Estimated by a model fitted to DFT

P-31m Ta2N(10-10) on P63/mmc Nb2AlC(0001) / estimated r²SCAN+rVV10 / work of separation 4.5 J m-2
Au(100) on TiPtSn(100) / estimated r²SCAN+rVV10 (remark: this method failed a lab check: work of separation) / work of separation 2.6 J m-2
ScSi(001) on CuS(0001) / estimated r²SCAN+rVV10 / work of separation 2.1 J m-2
ZrGe(001) on NiSb2(010) / estimated r²SCAN+rVV10 / work of separation 1.5 J m-2
Pbam Ru5Si3(110) on Pmmn RuB2(110) / estimated r²SCAN+rVV10 / work of separation 4.5 J m-2
GaSb(110) on ThSe2(100) / estimated r²SCAN+rVV10 / work of separation 0.4 J m-2
Ta(110) on Cu2GeTe3(121) / estimated r²SCAN+rVV10 / work of separation 2.8 J m-2
Ta2N(0001) on rhombohedral Al2O3(01-12) / estimated r²SCAN+rVV10 (remark: this method failed a lab check: work of separation) / work of separation 2.5 J m-2